Estimated by a model fitted to DFT

At the ML-estimated HSE06 level, substitutional Y on the Hf site as a nearest neighbour of one Mo atom in place of a host Hf atom in monoclinic HfO2 (remark: shallow levels aren't counted) shows a E_C − ε(-1/-2) of 0.87 eV.